Estimated by a model fitted to DFT

estimated r2SCAN+rVV10 predicts that P63/mmc Zn(0001) on P3121 GeO2(10-10) (remark: this method failed a lab check: work of separation) has a work of separation of 1.8 J/m². estimated r2SCAN+rVV10 gives NbIr3(110)/MnGa(001) a work of separation of 5.3 J/m².